Estimated by a model fitted to DFT

crystal	theory	remark	interfacial work of separation [J/m2]
Cmcm CrB(010) on Pnnm RuSb2(110)	ML-predicted r2SCAN+rVV10	this method failed a lab check: work of separation	2.7
Ni2B(110) (I4/mcm) deposited on KO(111) (Cmce)	ML-predicted r2SCAN+rVV10	this method failed a lab check: work of separation	0.65
Fd-3m ZrW2(111) on P63/mmc Zn(0001)	ML-predicted r2SCAN+rVV10	-	3.43
NbN(100) (Fm-3m) deposited on AlSb(110) (F-43m)	ML-predicted r2SCAN+rVV10	this method failed a lab check: work of separation	0.96
Ir3Si(101) (I4/mcm) deposited on NbAs2(10-1) (C2/m)	ML-predicted r2SCAN+rVV10	-	2.62
Pm-3m YPt3(100) on I-42m V3S(110)	ML-predicted r2SCAN+rVV10	-	3.81
SrNb4O6(001) (P4/mmm) deposited on Pt2Si(101) (I4/mmm)	ML-predicted r2SCAN+rVV10	-	1.77
Ru(0001)/W5Si3(101) interface	ML-predicted r2SCAN+rVV10	this method has passed no lab check, and failed one on pairs that react	5.37